Note: every value here is a machine-learned estimate of the named method's result; none was calculated or measured. Some random noise has been added.

Property: binding energy; system: a complex of the Fe_W substitutional defect and substitutional Ca on the W site at nearest-neighbour separation in monolayer WS2 (remark: all defects neutral); ML-HSE06 value: 1.2 eV.
The ML-HSE06 functional places the binding energy (drop in energy from two distant neutral defects to one neutral pair) for a complex of Mg substituting for W and substitutional Si on the S site at nearest-neighbour separation in monolayer WS2 at 1.15 eV.
In the case of the nearest-neighbour configuration of a single Mn interstitial and one Zr atom in an interstitial position in SiGe, ordered as zinc blende (the real alloy is random) (remark: all defects neutral), the pair binding energy from ML-HSE06 is 1.13 eV.
For an extra Mn atom between lattice sites at the buried interface of MoSi2 (MoSi2 type)-covered Ge(111) (remark: an idealized interface), we find the ML-r2SCAN bulk-to-interface transfer energy (dopant energy at the best interface site minus that in the semiconductor) to be -3.4 eV.
Within ML-r2SCAN, the work of separation (relaxed, with the impurity staying on whichever surface gives the lower energy) for Co(0001) in contact with Al-ended 211 MAX-type Ti2AlN(0001) across an interface containing 7.3 Al atoms per square nanometre (remark: not checked against measurements) comes to 2.0 J/m2.
As for the N_i defect at an interface site in the amorphous Si0.7Ge0.3O2/Si(001) stack (remark: an idealized interface; a learned potential made the glass), the bulk-to-interface transfer energy (dopant energy at the best interface site minus that in the semiconductor) with ML-r2SCAN comes out at -3.68 eV.
With the ML-r2SCAN functional, the segregation energy (minimum dopant energy over interface sites minus its energy within the semiconductor) for a substitutional In atom at the interface between Mo (bcc) and SiGe(001) (remark: an idealized interface) works out to about -1.1 eV.
What does ML-HSE06 give for the complex binding energy (sum of the two neutral formation energies minus that of the neutral pair) of a complex of the Nb_Si substitutional defect and one N atom in place of a host Ge atom at nearest-neighbour separation in SiGe, ordered as zinc blende (the real alloy is random)? 2.6 eV.
Within the ML-r2SCAN approximation, the separation energy per unit area (after relaxation, impurity kept on the side that minimizes the energy) for the Ni(001)/SrO-ended cubic perovskite-type SrTiO3(001) interface with an amount of B equivalent to 1/3 ML (remark: not checked against measurements) takes the value 2.00 J/m2.
With the ML-r2SCAN functional, the relaxed work of adhesion for the Ni(111)-on-ZrO2(111) (baddeleyite structure) interface carrying S at an areal density of 9.1 nm^-2 (remark: not checked against measurements) works out to 0.12 J/m².
Density functional theory with ML-HSE06 puts the pair binding energy (neutral charge states, negative if unbound) for In on the Zn sublattice directly beside the Sc-on-Zn substitution in ZnTe at 0.5 eV.
